Approximate values: calculated results with some random noise added.

We report the approximate r²SCAN+rVV10 unrelaxed separation energy per unit area for monolayer WSe2 on In(001) as about 0.20 J/m2.
For amorphous SiO2 covered by HfMo (remark: a learned potential made the glass), the unrelaxed interfacial separation energy per unit area expected from approximate DFT-r2SCAN is 3.13 J/m2.
Approximate DFT-r2SCAN | amorphous ZrO2 covered by crystalline MoTi (remark: a learned potential made the glass) | unrelaxed interfacial separation energy per unit area | 3.66 J/m2
Note that the approximate DFT-r2SCAN unrelaxed interfacial separation energy per unit area for amorphous Al2O3 covered by crystalline HfTaC2 (remark: a learned potential made the glass) is 1.37 J/m2.
The table lists the approximate r²SCAN+rVV10 unrelaxed separation energy per unit area for monolayer MoS2 on Mo(111) as 2.25 J/m2.
As for crystalline NbAlN2 on amorphous ZrO2 with 2 O/nm² between them (remark: a learned potential made the glass), the unrelaxed interfacial separation energy per unit area with approximate DFT-r2SCAN comes out at about 3.9 J/m2.
Question: For largely disordered LaW on amorphous Al2O3 with 2 O/nm² between them (remark: a learned potential made the glass), what is the unrelaxed interfacial separation energy per unit area in approximate DFT-r2SCAN? Answer: about 2.80 J/m2.
